Estimates for ideal, clean interfaces

P63/mmc AgAlO2(10-10) on F-43m TiPtGe(100) was studied in ML-r2SCAN+rVV10, where its work of separation (WoS) equals 1.4 J/m2.

Within ML-r2SCAN+rVV10, a rhombohedral RbLaSe₂ (101̄4)/cubic SnTe (110) junction is found to have a work of separation (WoS) of 0.47 J/m2.

a trigonal CaZn₂P₂ (0001)/rocksaline MgMoN₂ (101̄0) junction was studied in ML-r2SCAN+rVV10, where its work of separation (WoS) equals 1.27 J/m2.

Within ML-r2SCAN+rVV10, Cmcm LaRh(010) on P42/mnm IrO2(110) is found to have a work of separation (WoS) of 3.27 J/m2.

Fd-3m LuIr2(100) on P63/mmc Pt2Si3(10-10) was studied in ML-r2SCAN+rVV10, where its work of separation (WoS) equals 3.54 J/m2.

Within ML-r2SCAN+rVV10, P4/nmm InBi(001) on P-3m1 MgI2(0001) (remark: this method failed a lab check: work of separation) is found to have a work of separation (WoS) of 0.19 J/m2.

Within ML-r2SCAN+rVV10, a trigonal SrSb₂O₆ (112̄0)/orthorhombic Sr₂Si (100) junction is found to have a work of separation (WoS) of 2.24 J/m2.

Within ML-r2SCAN+rVV10, a cubic Ca (111)/orthorhombic YSi (111) junction is found to have a work of separation (WoS) of 1.45 J/m2.

I4/mcm Cr5B3(101) on P4/mmm FePt(001) was studied in ML-r2SCAN+rVV10, where its work of separation (WoS) equals 5.75 J/m2.

Within ML-r2SCAN+rVV10, a hexagonal TaSi₂ (0001)/tetragonal Ta₂Se (001) junction is found to have a work of separation (WoS) of 0.91 J/m2.

a cubic YPd₃ (111)/cubic SrTl (100) junction was studied in ML-r2SCAN+rVV10, where its work of separation (WoS) equals 2.06 J/m2.

a TiSi₂ (001) (Cmcm)/tetragonal Y₂BiO₂ (001) junction was studied in ML-r2SCAN+rVV10, where its work of separation (WoS) equals 2.15 J/m2.